{"compound": "Zn0.8125Hg0.1875Se–Al0.5In0.5P heterointerface on GaAs(001)", "method": "ML-HSE06 with spin–orbit coupling", "remark": "this method failed a lab check", "electron barrier from the first layer into the second [eV]": 0.49}
{"compound": "amorphous Ti0.7Si0.3O2 on Si", "method": "ML-r²SCAN with hybrid band edges", "remark": "a learned potential made the glass; this method failed a lab check", "electron barrier [eV]": 0.53}